Machine-learning estimates, not calculations

Fe2B (101) [I4/mcm]/Mo3Si (110) [Pm-3n] junction by ML-estimated r2SCAN+rVV10 => separation work 4.88 J/m^2
NbN (100) [Fm-3m]/Ti9Se2 (100) [Pbam] junction by ML-estimated r2SCAN+rVV10 => separation work 3.7 J/m^2
Im-3m Ra(110) on I-42d ZnGeAs2(110) by ML-estimated r2SCAN+rVV10 (remark: this method failed a lab check: work of separation) => separation work 1.46 J/m^2
BaCO3 (100) [Pnma]/GeS (100) [Pnma] junction by ML-estimated r2SCAN+rVV10 => separation work 0.37 J/m^2
MgB2 (0001) [P6/mmm]/AlB2 (0001) [P6/mmm] junction by ML-estimated r2SCAN+rVV10 => separation work 5.06 J/m^2
HfSi (110) [Pnma]/NdCd (110) [Pm-3m] junction by ML-estimated r2SCAN+rVV10 => separation work 2.38 J/m^2
Fm-3m Li2S(111) on F-43m GaAs(111)A by ML-estimated r2SCAN+rVV10 => separation work 0.76 J/m^2
Ti (10-11) [P63/mmc]/Ba3MgNb2O9 (01-11) [P-3m1] junction by ML-estimated r2SCAN+rVV10 (remark: this method failed a lab check: work of separation) => separation work 3.1 J/m^2
TaGe2 (0001) [P6222]/Ni3P (101) [I-4] junction by ML-estimated r2SCAN+rVV10 => separation work 3.25 J/m^2
NbRh3 (100) [Pm-3m]/BaTiO3 (11-20) [R3m] junction by ML-estimated r2SCAN+rVV10 (remark: this method failed a lab check: work of separation) => separation work 1.86 J/m^2
TiB (210) [Pnma]/YCo5 (11-21) [P6/mmm] junction by ML-estimated r2SCAN+rVV10 => separation work 4.45 J/m^2
Fd-3m LiGa(110) on Pbcn Rh2O3(010) by ML-estimated r2SCAN+rVV10 (remark: this method failed a lab check: work of separation) => separation work 2.72 J/m^2
P63/mcm Zr5Al3C(10-11) on I4/mmm Pa(101) by ML-estimated r2SCAN+rVV10 => separation work 3.5 J/m^2
Cu (110) [Fm-3m]/Mo3Ga (111) [Pm-3n] junction by ML-estimated r2SCAN+rVV10 => separation work 4.16 J/m^2
Nb5Ge3 (110) [I4/mcm]/NdCd (100) [Pm-3m] junction by ML-estimated r2SCAN+rVV10 => separation work 2.97 J/m^2
Rh (110) [Fm-3m]/Be (0001) [P63/mmc] junction by ML-estimated r2SCAN+rVV10 => separation work 4.79 J/m^2
Pm-3n Mo3Ge(100) on Pm-3n Mo3Ga(100) by ML-estimated r2SCAN+rVV10 => separation work 5.3 J/m^2
NbB (010) [Cmcm]/BaAg5 (11-21) [P6/mmm] junction by ML-estimated r2SCAN+rVV10 => separation work 2.52 J/m^2
Rh (110) [Fm-3m]/Hf5Si3 (10-10) [P63/mcm] junction by ML-estimated r2SCAN+rVV10 => separation work 5.99 J/m^2
Sr2NI (10-14) [R-3m]/CuCrO2 (1-102) [R-3m] junction by ML-estimated r2SCAN+rVV10 => separation work 0.9 J/m^2
V3Si (110) [Pm-3n]/SiGe (110) [F-43m] junction by ML-estimated r2SCAN+rVV10 (remark: this method failed a lab check: work of separation) => separation work 4.49 J/m^2
Nb (100) [Im-3m]/Rh (100) [Fm-3m] junction by ML-estimated r2SCAN+rVV10 => separation work 5.32 J/m^2
TiC (100) [Fm-3m]/YNiSb (110) [F-43m] junction by ML-estimated r2SCAN+rVV10 (remark: this method failed a lab check: work of separation) => separation work 1.93 J/m^2
Co2AlSi2 (11-20) [P-3m1]/FePt (101) [P4/mmm] junction by ML-estimated r2SCAN+rVV10 => separation work 3.5 J/m^2
RuAl (110) on top of VSi2 (0001) by ML-estimated r2SCAN+rVV10 (remark: this method has passed no lab check, and failed one on pairs that react) => ideal work of separation (W_sep) 4.53 J/m^2
Fm-3m Co2MnGe(100) on P42/mnm IrO2(110) by ML-estimated r2SCAN+rVV10 => separation work 3.51 J/m^2
NiSb2 (010) [Pnnm]/AlNbO4 (20-1) [C2/m] junction by ML-estimated r2SCAN+rVV10 (remark: this method failed a lab check: work of separation) => separation work 0.33 J/m^2
V (110) [Im-3m]/AgInS2 (101) [I-42d] junction by ML-estimated r2SCAN+rVV10 (remark: this method failed a lab check: work of separation) => separation work 3.13 J/m^2
SrRuO3 (100) [Pnma]/TaN (10-10) [P-62m] junction by ML-estimated r2SCAN+rVV10 => separation work 3.09 J/m^2
P21/m HfSe3(001) on Fm-3m K2S(110) by ML-estimated r2SCAN+rVV10 => separation work 0.42 J/m^2
R-3m LiPb(01-12) on R3m NiS(02-21) by ML-estimated r2SCAN+rVV10 => separation work 1.35 J/m^2
P42/nmc Nb4O5(201) on P-3m1 Nd2O2Se(0001) by ML-estimated r2SCAN+rVV10 (remark: this method failed a lab check: work of separation) => separation work 1.82 J/m^2